Source of all values: a machine-learned model estimating the named method's output, not calculations or measurements. Some random noise has been added.

In the case of the (B_Si + Ca_Si) complex in silicon, the binding energy of the complex (neutral pair from neutral constituents, positive if bound) from ML-predicted HSE is 1.17 eV.
Note that the ML-predicted r²SCAN film-substrate work of separation (including relaxation, with the impurity remaining on the surface where it is more stable) for the interface between Sn(100) and CaF2(111) containing 3.5e14 S atoms per square centimetre (remark: not checked against measurements) is 0.1 J/m^2.
At the ML-predicted HSE level, the overall binding energy for the dopant-decorated vacancy MgBeV in α-germanium (remark: all defects neutral) is about 2.4 eV.
For reference, the ML-predicted r²SCAN best-site segregation energy (interface minus semiconductor interior) for Mg on the Si sublattice at the Si(100) face beneath a layer of Ni3Ge (remark: an idealized interface) is -3.4 eV.
The ML-predicted HSE result for the association energy (> 0 is attractive) for neutral defects of Ga on Al's site next to Sn on Al's site in rhombohedral LaAlO3 (R-3c) is about 0.9 eV.
In ML-predicted HSE, the E<sub>bind</sub> (energy cost of separating the pair) for neutral defects associated with H on P's site next to Pt on Ga's site in zinc-blende GaP (F-43m) is 1.65 eV.
The ML-predicted r²SCAN value of the work of adhesion (energy per area to part the interface into relaxed surfaces, leaving the impurity where the energy is lower) for a film of Ta(110) on tetragonal zirconia-type HfO2(001) with 7.9 O atoms per square nanometre at the interface (remark: not checked against measurements) is about 1.41 J/m^2.
In this work, the segregation energy (best interface site versus semiconductor bulk, negative values favour pile-up) for Te substituting for Si placed at the Hf5Ge3 (Mn5Si3 type)-on-Si(111) interface (remark: an idealized interface) at the ML-predicted r²SCAN level is -2.0 eV.
ML-predicted r²SCAN puts the segregation energy (final minus initial energy as the dopant leaves the semiconductor interior for the best interface site) for an interface between Fe3Si (D03) and SiGe(110) containing substitutional Al (remark: an idealized interface) at -0.6 eV.
Within ML-predicted HSE, the binding energy (positive if they attract) (between neutral defects) for interstitial Ru next to interstitial vanadium in diamond cubic Si (Fd-3m) comes to about 0.81 eV.
